A fitted model's guesses for real and hypothetical materials (not first-principles results).

Calculations on Na₃AlAs₂ (Ibam) with ML-DFT-r2SCAN yield an effective mass (holes) of 1.1 m_0. Calculations on the (100) surface of Eu₁₅Dy₆Er₄Si₁₅ (Cmm2) with ML-DFT-r2SCAN yield a surface energy σ of 0.9 J m⁻². Calculations on the rock salt-type ZrN(110)/NiAl(110) interface with ML-r2SCAN+rVV10 (remark: this method failed a lab check) yield an interfacial cleavage energy of 2.9 J m⁻². With ML-DFT-HSE06, we obtain for a phosphorus-on-selenium substitution (P(Se)) in Zn₃SeS₂ (Imm2) (remark: further charges may be stable) a donor level (+/0) above E_v of 0.2 eV. With ML-DFT-r2SCAN, we obtain for amorphous SiO2/HfO2 with an oxide layer of 50% Nd and 50% Sc (remark: a learned potential made the glass; this method failed a lab check; the HfO2 is largely crystalline) a threshold voltage shift ΔV_th of -0.38 V. With ML-r2SCAN with HSE06 band edges, we obtain for a hydrogen-on-germanium substitution (H(Ge)) in trigermanium tetranitride (Ge₃N₄) (P6₃/m) (remark: further charges may be stable) an acceptor level (0/-) above E_v of 2.0 eV. Calculations on Sr₂AgSnBi₅ (P1) with ML-DFT-r2SCAN yield a formation energy of -0.4 eV atom⁻¹. Calculations on Lu/InP(110) with ML-DFT-r2SCAN yield an interfacial energy σ of -3.6 J m⁻².